Estimates, from a fitted model

For each compound: ML-estimated longitudinal sound velocity [km/s]; ML-estimated bulk modulus [GPa]; ML-estimated hardness [GPa]; ML-estimated Debye temperature [K]; ML-estimated formation enthalpy [eV/atom]
WTeB2 | 4.7 120 9.3 339 -0.21
BaFe2As1.72P0.28 | 4.5 72 3.97 312 -0.66
SiAg3Br7 | 2.4 20 0.85 120 -0.71
K4ZnMo3O12 | 4.0 31 2.55 277 -2.16
Na2BeCr2Se5 | 4.1 47 2.61 257 -0.95
DyHgRbS3 | 3.3 37 1.49 188 -1.47
Ba0.92Ni4Sb5.97Sn6.03 | 4.3 90 5.0 267 -0.33
YFeSb | 4.5 80 4.30 278 -0.70